Machine-learning estimates, not calculations

[surrogate r2SCAN+rVV10] Pm-3m NdHg(110) on I-42d SiO2(001) (remark: this method failed a lab check: work of separation): work per unit area to separate the interface into two free surfaces = 2.26 J m-2
[surrogate r2SCAN+rVV10] K₂HgO₂(110) with a ZnPtF₆(01-12) overlayer: work per unit area to separate the interface into two free surfaces = 0.6 J m-2
[surrogate r2SCAN+rVV10] BaSnO₃(100) with a NbO(110) overlayer (remark: this method failed a lab check: work of separation): work per unit area to separate the interface into two free surfaces = 2.22 J m-2
[surrogate r2SCAN+rVV10] In(001) with a Ni₃C(10-14) overlayer: work per unit area to separate the interface into two free surfaces = 3.12 J m-2
[surrogate r2SCAN+rVV10] Ga₂O₃(010) (β-gallia type)–Ce(111) interface (remark: this method failed a lab check: a work of adhesion's change between two substrates): reversible work per unit area to separate the interface into two free surfaces = 3.19 J m-2
[surrogate r2SCAN+rVV10] HoRh(111) with a PtSn₂(111) overlayer: work per unit area to separate the interface into two free surfaces = 2.91 J m-2
[surrogate r2SCAN+rVV10] hexagonal NbN(10-10) with a Li(110) overlayer: work per unit area to separate the interface into two free surfaces = 2.39 J m-2
[surrogate r2SCAN+rVV10] Cmcm BaPd(111) on Pm-3m YbIn(100): work per unit area to separate the interface into two free surfaces = 1.8 J m-2
[surrogate r2SCAN+rVV10] Tc(10-11) with a Cu(110) overlayer: work per unit area to separate the interface into two free surfaces = 3.95 J m-2
[surrogate r2SCAN+rVV10] ScNiBi(110) with a CuAl₂(211) overlayer (remark: this method failed a lab check: work of separation): work per unit area to separate the interface into two free surfaces = 2.04 J m-2
[surrogate r2SCAN+rVV10] R-3m Bi2Te2S(0001) on Fm-3m PbSe(100): work per unit area to separate the interface into two free surfaces = 0.32 J m-2
[surrogate r2SCAN+rVV10] LaCuOSe(100) with a Ni₃N(0001) overlayer (remark: this method failed a lab check: work of separation): work per unit area to separate the interface into two free surfaces = 1.83 J m-2